ML estimates for possibly hypothetical materials.

Calculations on the (11-20) facet of Ti<sub>6</sub>Co<sub>7</sub> (R-3m) with ML-DFT (r2SCAN) yield a work function of 4.1 eV.

With ML-DFT (r2SCAN), we obtain for Sc2Pt on c-BN(001) an interface energy of 2.1 J/m².